Estimates, from a fitted model

Columns: ML-estimated formation enthalpy per atom [eV atom⁻¹]; ML-estimated average atomic volume [Å³]; ML-estimated melting point [K]; ML-estimated rigidity modulus [GPa]
Ir3Sm5: -0.67, 24, 1528, 24.8
CsNaCl2: -2.21, 31, 857, 9.7
FeLuTe3: -0.78, 27, 1311, 20.0
F5Sb: -2.26, 15.1, 374, 14.5
Ag3Pt2: -0.03, 16.0, 1452, 55
F4RbSb: -2.64, 18.5, 613, 10.1
WI5: -0.15, 37, 642, 7.4
CoZrO3: -2.74, 11.2, 2049, 75